Calculated results with some random noise added

According to approximate HSE06, the N_O-N_O pair in monoclinic HfO2 has a binding energy associated with N_O(+2) + N_O(+2) → N_O–N_O(+4) of 3.56 eV.

According to approximate HSE06, a nearest-neighbor pair of Ga in place of one Al atom and F on the O site in α-Al2O3 has an energy of the +1/-1 transition above the valence band top of 6.5 eV.